{"compound": "W3Zn on amorphous SiO2", "method": "ML-r²SCAN", "remark": "a learned potential made the glass; this method failed a lab check", "effective gate work function φ_m,eff [eV]": 4.10}